| crystal | space group | case | method | remark | result |
|---|---|---|---|---|---|
| Ti$_2$CuAu$_2$ | I4/mmm | (102) face | an ML model of the study of adsorption in HSE06 (starting from r²SCAN's structures) | - | HSE06-calculated hydrogen adsorption energy ΔE_H -0.8 eV |
| Al$_{0.8125}$Ga$_{0.1875}$As$_{0.5}$P$_{0.5}$/In$_{0.5625}$Ga$_{0.4375}$As$_{0.375}$P$_{0.625}$, coherently strained to (001)-oriented GaAs | - | - | ML-HSE06 + SOC | this method failed a lab check | valence band offset E$_v$(Al$_{0.8125}$Ga$_{0.1875}$As$_{0.5}$P$_{0.5}$) − E$_v$(In$_{0.5625}$Ga$_{0.4375}$As$_{0.375}$P$_{0.625}$) -0.4 eV |